At the ML-r2SCAN meta-GGA level, Y16Al4Ga3N9 (space group P3m1) shows a 650 nm reflectance of 46.4 %.
At the ML-r2SCAN meta-GGA level, Nb8Zn3Ru5Pt (space group Pm-3) shows a 650 nm reflectance of 60.4 %.
At the ML-r2SCAN meta-GGA level, Sr2YAg2 (space group P21/m) shows a 650 nm reflectance of 60.9 %.
At the ML-r2SCAN meta-GGA level, Ca2Hf6SnGe3 (space group P63/mmc) shows a 650 nm reflectance of 49.4 %.
According to ML-r2SCAN meta-GGA, Cr2GeS4 (space group Fd-3m) has a 650 nm reflectance of 28.9 %.
At the ML-r2SCAN meta-GGA level, Sr2Pd6Sb3 (space group P-62m) shows a 650 nm reflectance of 53.3 %.
According to ML-r2SCAN meta-GGA, Al2NbCu5B2 (space group P4/mbm) has a 650 nm reflectance of 53.4 %.
At the ML-r2SCAN meta-GGA level, CeMg12 (space group I4/mmm) shows a 650 nm reflectance of 78.0 %.
At the ML-r2SCAN meta-GGA level, LuNiCu (space group P-3m1) shows a 650 nm reflectance of 62.6 %.
According to ML-r2SCAN meta-GGA, LaZnGa9Pt3 (space group P4/mmm) has a 650 nm reflectance of 63.1 %.
At the ML-r2SCAN meta-GGA level, Zr3TiPbI3O2 (space group Cmcm) shows a 650 nm reflectance of 38.2 %.
According to ML-r2SCAN meta-GGA, Nb3Pd12Au (space group P4/mmm) has a 650 nm reflectance of 64.3 %.
According to ML-r2SCAN meta-GGA, CaCuSe4 (space group P2/c) has a 650 nm reflectance of 32.1 %.
According to ML-r2SCAN meta-GGA, Zr2IrCu (space group Fm-3m) has a 650 nm reflectance of 58.4 %.
According to ML-r2SCAN meta-GGA, LaPt3Ge2 (space group P6/mmm) has a 650 nm reflectance of 52.7 %.
According to ML-r2SCAN meta-GGA, Zr3Cu2Co3 (space group Cmcm) has a 650 nm reflectance of 60.0 %.
According to ML-r2SCAN meta-GGA, Dy2BC2 (space group I4/mmm) has a 650 nm reflectance of 35.3 %.
At the ML-r2SCAN meta-GGA level, SrRh2P (space group Cmcm) shows a 650 nm reflectance of 50.0 %.
According to ML-r2SCAN meta-GGA, Y2ScCo4B (space group P2) has a 650 nm reflectance of 55.2 %.
According to ML-r2SCAN meta-GGA, Ag2HgRu7Au14 (space group Pma2) has a 650 nm reflectance of 65.6 %.
According to ML-r2SCAN meta-GGA, LiZr4S8 (space group C2/m) has a 650 nm reflectance of 27.4 %.
According to ML-r2SCAN+rVV10, YPdBi2 (space group P4/nmm) has a 650 nm reflectance of 57.6 %.
At the ML-r2SCAN meta-GGA level, Nb2PdRu (space group P4/mmm) shows a 650 nm reflectance of 65.1 %.
At the ML-r2SCAN meta-GGA level, La4Ni2Ag5 (space group P2/m) shows a 650 nm reflectance of 56.8 %.
At the ML-r2SCAN meta-GGA level, BaPt4Ga6 (space group P-6m2) shows a 650 nm reflectance of 69.3 %.
According to ML-r2SCAN meta-GGA, Mg4IrGa (space group C2/m) has a 650 nm reflectance of 61.1 %.
According to ML-r2SCAN meta-GGA, HfTi2ZnSb2 (space group I-42d) has a 650 nm reflectance of 46.9 %.
According to ML-r2SCAN meta-GGA, Mg5Zn3 (space group I4/mcm) has a 650 nm reflectance of 86.7 %.
At the ML-r2SCAN meta-GGA level, Zr2VAlN (space group P4/mmm) shows a 650 nm reflectance of 50.9 %.
According to ML-r2SCAN meta-GGA, Y4NiGeAu4 (space group P4/mbm) has a 650 nm reflectance of 55.6 %.
According to ML-r2SCAN meta-GGA, Ir6Si2As (space group P-62m) has a 650 nm reflectance of 55.7 %.
At the ML-r2SCAN meta-GGA level, BaZnSn2 (space group Cmcm) shows a 650 nm reflectance of 52.2 %.